According to ML-r2SCAN with HSE06's shift, melt-quenched amorphous Ge0.3As0.22S0.48 (remark: a learned potential made the glass; this method failed a lab check) has an estimated Tauc bandgap Eg of 1.50 eV.